Approximate values: calculated results with some random noise added.

What does approximate r²SCAN give for the segregation energy (from the interior of Ge) of an interfacial Ga_Ge or Ga_Si defect in the Ge/Si(001) heterostructure (0.84×10¹⁴ atoms/cm²)? 0.16 eV.
The table lists the approximate r2SCAN+rVV10 with HSE06 band edges conduction offset (film less substrate) for PbTiO3(100) (Pm-3m)/KMgH3(100) (Pm-3m) as -2.1 eV.
We consider Hf migration by the interstitial mechanism in ZnO (P63mc, wurtzite, charge +4), for which the approximate HSE migration barrier (within the (0 0 1) plane) is about 2.10 eV.
This section concerns substitutional aluminum on the titanium site in anatase (TiO2) (remark: the host may rearrange around Al_Ti(+1)), whose transition level above valence band (+1/0) in approximate HSE is 0.9 eV.
Evaluating the free energy of segregation to grain boundaries for oxygen in iridium at 800 K with approximate r²SCAN gives -1.39 eV.
For the aluminum–strontium complex (Al(Zr)–Sr(Hf)) in HfZrO4 (Pc, #7, compositionally ordered alloy) (remark: the host may rearrange around Al_Zr–Sr_Hf(0); the host may rearrange around Al_Zr–Sr_Hf(-1)), approximate PBE0 gives the transition level above valence band (0/-1) as about 1.41 eV.
The approximate r2SCAN with HSE06 band edges number for the hole barrier of the interface between ReSi and ZnO(0001) (remark: this method failed its lab check) is 3.30 eV.
For the barium–tungsten complex (Ba(Hf)–W(Hf)) in monoclinic HfO2 (remark: the host may rearrange around Ba_Hf–W_Hf(+2)), approximate PBE0 gives the transition level above valence band (+2/+1) as 0.87 eV.
For C on O's site next to F on O's site in β-Ga2O3 (C2/m) (remark: the host may rearrange around C_O–F_O(+3)), we find the approximate r²SCAN transition level above valence band (+3/+1) to be about 1.0 eV.
According to approximate r²SCAN, the migration barrier (along [0 0 1]) for interstitial palladium diffusion in β-Si3N4 (P63/m, #176, q = 0) equals 0.14 eV.
Approximate HSE | interstitial H at the In0.25Ga0.75As/GaAs(001) interface (1.56×10¹⁴ atoms/cm²) | segregation energy (from the interior of In0.25Ga0.75As) | about 0.10 eV
Approximate HSE | the molybdenum–hydrogen complex (Mo(In)–H(i)) in bixbyite In2O3 | binding energy (positive if they attract) (between neutral defects) | -0.21 eV
